Surrogate-model predictions for materials that may not exist:

Within an ML model of a dielectric-dependent hybrid+SOC, Ca0.5Pb0.5TiO3/PbSn0.25Ti0.75O3 on AgTa0.25Sb0.75O3(001) (remark: this method failed a lab check) is found to have a conduction band offset ΔEc (positive if lower in Ca0.5Pb0.5TiO3) of -0.11 eV.

Within ML-r2SCAN+rVV10, InGeAs (Imm2, no. 44) is found to have an isotope-pure κph at T = 300 K, averaged over directions (BTE, r2SCAN) of 17.0 W m-1 K-1.

Within ML-r²SCAN, Sr3Al5 (P63/mmc) is found to have an electron-phonon resistivity at 300 K of 62 μΩ cm.

Interstitial O in Mg2SiO4 (Pnma) was studied in ML-r2SCAN with HSE06 band edges (remark: further charges may be stable), where its trap level Et − Ev (+1/0) equals 1.09 eV.

Ra2ZrMnBiO9 (P-1, no. 2) was studied in ML-HSE06, where its predicted band gap equals 1.48 eV.

Y4PdN (C2/c) was studied in ML-r²SCAN, where its predicted band gap equals 0.00 eV.

K2Li2PaS4 (C2/m, no. 12) (T/K = 300) was studied in ML-r²SCAN, where its isotopically pure lattice thermal conductivity equals 2.43 W m-1 K-1.

Within ML-r2SCAN+U, Fe7Am(PO4)8 (P1, no. 1) is found to have a shear modulus of 14.2 GPa.

The (103) surface of Fe9Ga (P4/mmm) was studied in ML-r²SCAN, where its work function φ equals 4.38 eV.

MoNiGe (Pnma, no. 62) was studied in ML-r²SCAN, where its predicted band gap equals 0.00 eV.

glassy Si-doped B2O3 (15 cation % Si) was studied in ML-r2SCAN+rVV10 (remark: a learned potential made the glass), where its E-modulus equals 31.7 GPa.

Within ML-r²SCAN, Ce2O2Se (I4/mmm) is found to have a hole mass of 19.0 m₀.

a crystalline V3YN4/a-Al2O3 gate stack, with 2 O/nm² at the interface was studied in ML-r²SCAN (remark: a learned potential made the glass; this method failed a lab check), where its EWF equals 4.15 eV.

The (0001) surface of Au2Cu2Si (R-3m, no. 166) was studied in an ML model of the study of adsorption in HSE06 (starting from r2SCAN's structures), where its energy of adsorption of NH3 from the Heyd–Scuseria–Ernzerhof (HSE06) functional equals -0.53 eV.

Within ML-r2SCAN+rVV10, AuSn4 (001) [Ccce] covered by LiB3O5 (100) [Pna21] (remark: this method failed a lab check) is found to have an interfacial work of separation of 0.38 J/m².

Within ML-r²SCAN, the (0 0 1) surface of C14H12BBrF4O2 (P-1, no. 2) (from the bulk band edges) is found to have an ionization potential (IP) of 5.74 eV.

Within ML-r²SCAN, Cr3Bi6Sb28S6 (C2/m, no. 12) is found to have an E_form of -0.10 eV per atom.

glassy Sn-In-Ge-Ta-O (cation ratio Sn:In:Ge:Ta = 65:24:6:5) was studied in ML-r2SCAN with HSE06's shift (remark: a learned potential made the glass; this method failed a lab check), where its predicted Tauc gap equals 2.47 eV.

amorphous SiO2/HfO2 with an oxide layer of 75% Tm and 25% Ca was studied in ML-r²SCAN (remark: a learned potential made the glass; this method failed a lab check; the HfO2 is largely crystalline), where its threshold voltage shift equals -0.433 V.

The (0 0 1) surface of Li3NbO4 (P2/c, no. 13) (from the bulk band edges) was studied in ML-HSE06, where its ionization potential (IP) equals 7.67 eV.

RbTlCdBr4 (I4mm, no. 107) was studied in ML-r2SCAN+rVV10, where its hole mass equals 1.72 m₀.

La4Te4Ge (I4/m, no. 87) was studied in ML-r²SCAN, where its predicted band gap equals 0.00 eV.

glassy Bi-doped SiO2 (15 cation % Bi) was studied in ML-r2SCAN+rVV10 (remark: a learned potential made the glass), where its gravimetric density equals 3.17 g/cc.

Within ML-r2SCAN+rVV10, Sr (111)/Zr-ended Zr2SnC (0001) (remark: this method failed a lab check) is found to have an interfacial work of separation of 1.89 J/m².